Estimates, from a fitted model

For each compound: ML-estimated highest optical phonon frequency [cm-1]; ML-estimated atomic volume [Å³]; ML-estimated Debye θ [K]; ML-estimated bulk modulus B [GPa]
Mo₄IrV, 309, 14.97, 396, 286
ISb [No. 12], 153, 37.5, 124, 17.1
Ba6YHo2Fe7O21, 688, 13.70, 411, 129
CuKN₂, 1551, 18.21, 272, 26.6
BaEuGe, 155, 34.7, 173, 29.6
V₄GaO₈, 725, 10.09, 599, 214
FeMnEu₂O₆, 650, 11.66, 415, 167
MgRb₂H₄ [No. 139], 1205, 18.32, 293, 18.6